## Pd2Si(10-10)/InSb(110)
ML-r²SCAN+rVV10 with HSE06 band edges results
remark: this method failed a lab check
electron barrier: -0.18 eV

## LaMg3(111)/cubic CdSe(100)
ML-r²SCAN+rVV10 with HSE06 band edges results
remark: this method failed a lab check
electron barrier: -0.12 eV